{"compound": "ThPa2Au3Se4S2", "space_group": "Pc", "method": "ML-r2SCANh", "electronic permittivity": 11.9}
{"compound": "I4/mmm Sr3Ti2O7(001) on Fm-3m ZrO2(111)", "method": "ML-r2SCAN+rVV10 with HSE06 band edges", "valence offset (film less substrate) [eV]": 1.12}
{"compound": "stack of two Pt2TlSe3 monolayers", "method": "ML-r2SCAN+rVV10", "remark": "this method failed a lab check", "work of separation [J/m²]": 0.478}
{"compound": "trigonal cesium bismuth bromide", "system": "(0001) surface", "method": "ML-r2SCAN+rVV10", "surface energy [J/m²]": 0.15}
{"compound": "tungsten", "system": "dilute Mo impurity", "method": "ML-r2SCAN", "heat of solution from its element [eV]": -0.11}
{"compound": "a-Sn27.3Mg9.1O63.6", "method": "ML-r2SCAN+rVV10", "remark": "a learned potential made the glass", "formation energy [eV/atom]": -1.98}
{"compound": "Rb2GeCl6", "space_group": "Fm-3m", "method": "ML-r2SCAN+rVV10", "remark": "without LO-TO splitting", "highest zone-center phonon frequency [cm⁻¹]": 325}
{"compound": "GaCuTlO4", "space_group": "P21/m", "method": "ML-r2SCAN", "shear modulus [GPa]": 43.5}
{"compound": "Al2ErSr21Ge20", "space_group": "P31m", "method": "ML-r2SCAN", "formation energy [eV per atom]": -0.69}
{"compound": "ZrGe4", "space_group": "Pnma", "system": "(010) surface", "method": "ML-PBEsol", "work function [eV]": 4.57}
{"compound": "NiSb3O6", "space_group": "P2/c", "method": "ML-r2SCAN+U and HSE06", "electronic permittivity": 4.83}
{"compound": "a-Zn14.9W10.8Ge5.9Si3.1O65.3", "method": "ML-r2SCAN", "remark": "a learned potential made the glass", "static dielectric constant": 9.8}